ML-r2SCAN shifted to the HSE06 gap predicts that CdGa4As4S (R3m, no. 160) has a lowest photon energy with direct absorption coefficient α_dir ≥ 10 μm⁻¹ of 2.71 eV.
ML-r2SCAN+U shifted to the HSE06 gap predicts that Sc7In9O24 (P1) has a lowest photon energy with direct absorption coefficient α_dir ≥ 10 μm⁻¹ of 5.08 eV.